This document contains no calculations or measurements, only machine-learned estimates of what each named method would give. Some random noise has been added.

The ML-HSE06 functional places the binding energy of the complex (neutral pair from neutral constituents, energy released on pairing) for Br on Si's site next to interstitial Cr in zinc-blende SiGe (F-43m, an ordered alloy) at about 1.6 eV.
Applied to the Cr_i defect trapped by a vacancy decorated with four C on adjacent substitutional sites in Si, ML-HSE06 gives the capture energy (drop in energy on adding one neutral interstitial to the neutral cluster) as about 1.74 eV.
The ML-HSE06 result for the E_bind for neutral pair from neutral constituents (isolated defects minus complex) of a Sn–C defect pair (Sn_Ga–C_i) in gallium nitride is 1.8 eV.
With exchange and correlation described by ML-r2SCAN, the relaxed adhesion energy (work per area to split the interface, minimized over which surface keeps the impurity) for a film of Cr(110) on LiTaO₃(10-10) with 8.5e14 atoms/cm² of sulfur at the interface (remark: not checked against measurements) is 0.2 J m-2.
With exchange and correlation described by ML-HSE06, the pair binding energy (neutral defects, positive means attraction) for interstitial Al next to interstitial Ni in rutile SnO2 (P42/mnm) is -0.4 eV.
System: the Hf_i defect at an interface site in the LaSi/Ge(110) stack (remark: an idealized interface); functional: ML-r2SCAN; dopant segregation energy (best interface site relative to the semiconductor interior, negative if the interface is preferred): -3.2 eV.
